Estimates, from a fitted model

Each compound, then its ML-estimated Debye temperature Θ_D [kelvin]
CrCuNi | 410
Ge$_{2}$Ru (space group Fddd, no. 70) | 440
V$_{2}$GaCo$_{3}$ | 440
NaCr$_{2}$BH$_{4}$O$_{10}$ | 360
ScOs$_{1.11}$Si$_{2.89}$ | 420
CrCu$_{2}$O$_{2}$Pb$_{2}$W$_{2}$ | 200
Pt$_{7}$Ge | 210
SrBi$_{2}$ | 150